Predictions of a model fitted to DFT for real and hypothetical materials (not simulated directly)

We ran ML-DFT-r2SCAN on the AlN$_9$ (10-17) surface (space group R-3m) and found that its surface energy is 0.1 J/m2.

We ran ML-r²SCAN+rVV10 with HSE06 band edges on 1L PdSe$_2$ in contact with ZrSiTe (remark: this method failed a lab check) and found that its electron barrier is 1.2 eV.